Surrogate-model predictions

With ML-estimated r2SCAN+rVV10, we obtain for WN(0001)/ThOSe(001) (remark: this method failed a lab check: work of separation) a work of separation of 1.64 J/m².

With ML-estimated r2SCAN+rVV10, we obtain for Nb3Ge(100)/BaGeF6(10-10) (remark: this method failed a lab check: work of separation) a work of separation of 1 J/m².

With ML-estimated r2SCAN+rVV10, we obtain for Pt3Ge(101)/Sc2O2S(0001) (remark: this method failed a lab check: work of separation) a work of separation of 0.85 J/m².

With ML-estimated r2SCAN+rVV10, we obtain for Cr3C2(001)/TiGa3(001) a work of separation of 4.52 J/m².

With ML-estimated r2SCAN+rVV10, we obtain for Fm-3m Au(110) on P2/c MgWO4(010) (remark: this method failed a lab check: work of separation) a work of separation of 0.55 J/m².

Calculations on Fm-3m Al(110) on F-43m Li2AgSb(110) with ML-estimated r2SCAN+rVV10 (remark: this method failed a lab check: work of separation) yield a work of separation of 1.22 J/m².

With ML-estimated r2SCAN+rVV10, we obtain for P4/nmm Ta2Se(001) on Im-3m Ir3Ge7(100) a work of separation of 0.65 J/m².

Calculations on I4/mmm In(110) on Fm-3m Rb2O(110) with ML-estimated r2SCAN+rVV10 (remark: this method failed a lab check: work of separation) yield a work of separation of 0.95 J/m².

Calculations on KF(100)/Ag2O3(010) with ML-estimated r2SCAN+rVV10 yield a work of separation of 0.69 J/m².

With ML-estimated r2SCAN+rVV10, we obtain for Pnma GeSe(001) on Fm-3m PbTe(110) a work of separation of 0.38 J/m².

With ML-estimated r2SCAN+rVV10, we obtain for PtCoO2(0001)/trigonal GeO2(01-11) (remark: this method failed a lab check: work of separation) a work of separation of 3.99 J/m².

Calculations on ScTe(10-11)/CrB(010) with ML-estimated r2SCAN+rVV10 yield a work of separation of 3.21 J/m².